Machine-learning estimates, not calculations

With ML-predicted r2SCAN+rVV10, we obtain for cubic Si(100) with a cubic Cu₃VSe₄(100) overlayer a W_sep of 0.94 J m⁻². Calculations on orthorhombic CaTi₂O₄(021) with a tetragonal NbRu(101) overlayer with ML-predicted r2SCAN+rVV10 yield a W_sep of 3.52 J m⁻². Calculations on hexagonal VP(101̄0) with a cubic HoTl(111) overlayer with ML-predicted r2SCAN+rVV10 yield a W_sep of 2.24 J m⁻². With ML-predicted r2SCAN+rVV10, we obtain for tetragonal LaSF(001) with a cubic Cu₃NbSe₄(100) overlayer a W_sep of 0.87 J m⁻².